| Compound | Symmetry | System | Theory | Remark | Result |
|---|---|---|---|---|---|
| Zr4NiGe | I422 | - | ML-r²SCAN, quasi-harmonic to first order | - | mean linear thermal expansion coefficient at 300 K from r2SCAN 9.0 ×10⁻⁶ K⁻¹ |
| amorphous As26Na10Se49Te15 | - | - | ML-r²SCAN+rVV10 | a learned potential made the glass | E 17.2 GPa |
| cubic ZnTe (110) on tetragonal Ba2CaWO6 (112), coincidence cell 3 | - | - | ML-r²SCAN+rVV10 | this method failed a lab check | work of separation 0.73 J m⁻² |
| Rh(001) on ZnTiO3(0001) (ilmenite structure) | - | - | ML-r²SCAN+rVV10 with HSE06 band edges | - | Schottky barrier height for electrons 2.08 eV |
| a-La0.45Si0.39Al0.16O0.901N0.529 | - | - | an ML model of a learned potential | - | specific mass 4.74 g/cm³ |
| rhombohedral TlBiTe2 (0001) on W (110) [Im-3m] | - | - | ML-r²SCAN+rVV10 | this method failed a lab check | work of separation 1.71 J m⁻² |
| rhombohedral barium hafnium oxide Ba4HfO6 | R-3c | (11-20)-oriented surface | ML-r²SCAN+rVV10 | - | valence band maximum below the vacuum level 3.65 eV |
| Hf3Si2 on Ge(001) | - | - | ML-r²SCAN with HSE06 band edges | this method failed a lab check | Schottky barrier height for electrons 0.50 eV |